Predictions of a model fitted to DFT for real and hypothetical materials (not calculations)

Formula	Symmetry	Functional	E_form (SOC) [eV atom⁻¹]
Cu3FeSe6Zr7	P4/mmm	ML-DFT (r2SCAN)	-0.98
Bi2BrO4Pr	P4/mmm	ML-DFT (r2SCAN)	-1.99
AgBr6GaHf	P-31c	ML-r2SCAN+rVV10	-1.08
Al2In3Ta8Te40Ti12	F-43m	ML-r2SCAN+rVV10	-0.64
GaLi2Mg7Pb4Sm	P4/mbm	ML-DFT (r2SCAN)	-0.28
As3Mg4Pt	P2/c	ML-r2SCAN+rVV10	-0.64
ErPdSb2	P4/nmm	ML-DFT (r2SCAN)	-0.84
Bi3C3Hf4Sb2Ti4	P3m1	ML-DFT (r2SCAN)	-0.68
CuHf2Ru	P4/mmm	ML-DFT (r2SCAN)	-0.44
CoGaHfMg	F-43m	ML-DFT (r2SCAN)	-0.22
AlCr3Mg2S8	R-3m	ML-DFT (r2SCAN)	-1.31
Bi4CaScY2	P2/m	ML-r2SCAN+rVV10	-0.99
Ge4MgMn3Sr2	P-4m2	ML-DFT (r2SCAN)	-0.48
Bi2ErNa3S6	C2/m	ML-DFT (r2SCAN)	-1.25
AuDyPtSn2	P-4m2	ML-DFT (r2SCAN)	-0.67
LaMgPtGa	Cmc21	ML-DFT (r2SCAN)	-0.88
Ir2Si2Th	I4/mmm	ML-DFT (r2SCAN)	-1.11
Cd4MgTe5	I-4	ML-r2SCAN+rVV10	-0.60
AgLuS2	R-3m	ML-r2SCAN+rVV10	-1.48
AgAl4Zn3	P4mm	ML-DFT (r2SCAN)	0.03
AuPt3Sc2	Pbam	ML-DFT (r2SCAN)	-1.09
Sr2CuNb2	C2/m	ML-DFT (r2SCAN)	0.12
C3Fe2La2	C2/m	ML-DFT (r2SCAN)	-0.15
Ba2HfN5Re	P21/m	ML-DFT (r2SCAN)	-1.10